Predictions of a model fitted to DFT for possibly hypothetical materials (not first-principles results):

With ML-r2SCAN with HSE06 band edges, we obtain for RuB2 on a 4H-SiC(000-1) substrate (remark: this method failed a lab check) a Schottky barrier to the conduction band of 1.2 eV.
Calculations on In0.6875Ga0.3125As/In0.25Al0.75As0.1875Sb0.8125 on In0.3125Ga0.6875Sb(001) with ML-HSE06 + spin-orbit coupling (remark: this method failed a lab check) yield a ΔEc (In0.25Al0.75As0.1875Sb0.8125 relative to In0.6875Ga0.3125As) of 1.4 eV.
With ML-r2SCAN meta-GGA, we obtain for TiTh14Hf7O44 (P-1, #2) an electron effective mass m* of 16 m0.
With ML-r2SCAN meta-GGA, we obtain for monocalcium silicate (C2/m, #12) a clamped-ion dielectric permittivity ε(∞) of 2.8.
Calculations on β-Al0.75In0.5Ga0.75O3/β-Ga2O3 on β-Al0.5Ga1.5O3(010) with an ML model of a dielectric-dependent hybrid + spin-orbit coupling (remark: this method failed a lab check) yield a ΔEc (β-Ga2O3 relative to β-Al0.75In0.5Ga0.75O3) of 0.1 eV.
Calculations on Mo3Y2LaN9 (Cm, #8) with ML-r2SCAN meta-GGA yield a clamped-ion permittivity ε∞ computed with the r2SCAN functional of 8.0.
With ML-DFT (PBEsol), we obtain for V4RhAu6Ru6 (Im-3m) a bulk elastic modulus of 235 GPa.
Calculations on ZnSe/Si0.78125Ge0.21875 on Ge(110) with ML-HSE06 + spin-orbit coupling (remark: this method failed a lab check) yield a ΔEc (Si0.78125Ge0.21875 relative to ZnSe) of -0.3 eV.
Calculations on Bi(01-12) deposited on Y2O3(110) with ML-r2SCAN+rVV10 with HSE06 band edges (remark: this method failed a lab check) yield a Schottky barrier to the conduction band of 2.6 eV.
Calculations on amorphous La2O3-doped SiO2 (8.7 mol% La2O3) with an ML model of a learned potential yield a density ρ of 2.8 g/cm³.
Calculations on a phosphorus atom occupying a nitrogen lattice site (P_N) in VZn2N3 (Cmc21, #36) with ML-r2SCAN with HSE06 band edges (remark: further charges may be stable) yield a (+/0) donor level above the valence band of 0.7 eV.
Calculations on the (10-10) surface plane of CoMgGe (P63mc, #186) with ML-BEEF-vdW, on RPBE's structures yield a ΔE_ads of O* (DFT, BEEF-vdW) of -1.2 eV.